VSe2/h-BN monolayer contact by ML-r²SCAN+rVV10 with HSE06 band edges (remark: this method failed a lab check) => n-type SBH 3.90 eV
Ba0.5Pb0.5TiO3–KTaO3 heterointerface (substrate: BaSnO3(001)) by an ML model of a dielectric-dependent hybrid + spin-orbit coupling (remark: this method failed a lab check) => valence band discontinuity ΔEv (positive if higher in Ba0.5Pb0.5TiO3) 0.58 eV
Bi3GaTe6 [P31m, no. 157], temperature: 300 by ML-r²SCAN+rVV10 => κL (avg., isotopically pure, 300 K, r2SCAN-BTE) 0.91 W/m·K
Lu5Si2BiSe2S11 [P21/c, no. 14], S_Bi defect by ML-r²SCAN with HSE06 band edges (remark: further charges may be stable) => acceptor ionization energy (0/-1) 1.02 eV
Pt3Sn (111)/Mg-terminated KMgF3 (001) interface by ML-r²SCAN+rVV10 with HSE06 band edges => n-type SBH 5.10 eV
BaSn3O4 [P21/c, no. 14], Sb_Sn defect by ML-r²SCAN with HSE06 band edges (remark: further charges may be stable) => (+1/0) defect level above the top of the valence band 1.62 eV
LaGa0.75Lu0.25O3–La0.5Bi0.5Al0.25Sc0.75O3 heterointerface (substrate: Ba0.5Ca0.5HfO3(001)) by an ML model of a dielectric-dependent hybrid + spin-orbit coupling (remark: this method failed a lab check) => valence band discontinuity ΔEv (positive if higher in LaGa0.75Lu0.25O3) -0.44 eV
Sr2Mg2Zn15 [R-3m, no. 166] by ML-r²SCAN => predicted band gap Eg 0.00 eV
RhSn4 [Ccce, no. 68] by ML-r²SCAN, from the Fermi surface => ⟨ωp⟩ 3.96 eV
CeNb6Cl18 [R-3, no. 148] by ML-r²SCAN+rVV10 => E_form -1.80 eV per atom
Sm3BiO6 [R-3, no. 148], H_i defect by ML-HSE (remark: further charges may be stable; 4f levels left out) => (+1/0) defect level above the top of the valence band 2.26 eV
Ba4Co2Ga [R-3m, no. 166] by ML-r²SCAN => unscreened plasma frequency 1.78 eV
In0.3125Ga0.6875As0.125Sb0.875–ZnCdSe (18.75% Zn) heterointerface (substrate: GaSb(001)) by ML-HSE06 + spin-orbit coupling (remark: this method failed a lab check) => conduction band discontinuity ΔEc (positive if higher in Zn0.1875Cd0.8125Se) -0.30 eV
CaGa2O4 [Fd-3m], (310) surface by ML-r²SCAN => E_surf 0.97 J/m2
BiInSeS2 [P21/m] by ML-PBEsol+U => εs 42.1
Ag6SnWS8 [F-43m, no. 216], Ag_Sn defect, in the growth that favours it most by ML-r²SCAN with HSE06 band edges (remark: further charges may be stable) => E_form (EF at midgap) 1.50 eV
InVO4 [P2221, no. 17], antisite vanadium on the indium sublattice by ML-HSE (remark: further charges may be stable) => acceptor ionization energy (0/-1) 3.60 eV
InP/In0.1875Al0.625Ga0.1875As0.375Sb0.625 on GaAs(110) by ML-HSE06 + spin-orbit coupling (remark: this method failed a lab check) => conduction band discontinuity ΔEc (positive if higher in In0.1875Al0.625Ga0.1875As0.375Sb0.625) 0.17 eV
I-42d CuBSe2(110) on P-421m AgYTe2(100) by ML-r²SCAN+rVV10 with HSE06 band edges => valence band discontinuity ΔEv (positive if higher in CuBSe2) 0.10 eV
La2Ir2In [C2/m, no. 12] by ML-r²SCAN => unscreened plasma frequency 2.51 eV
HfCrAl5 [P3, no. 143] by ML-r²SCAN => ρ(300 K) 34.7 micro-ohm cm
NiSi on ZnTe(001) by ML-r²SCAN => energy per unit interface area 1.44 J/m2
KRa6Pa4AuO18 [Cmmm] by ML-HSE => predicted band gap Eg 3.08 eV
AlGaAs (56.25% Al)–InAs0.125P0.5625Sb0.3125 heterointerface (substrate: GaSb(001)) by ML-HSE06 + spin-orbit coupling (remark: this method failed a lab check) => valence band discontinuity ΔEv (positive if higher in Al0.5625Ga0.4375As) -0.09 eV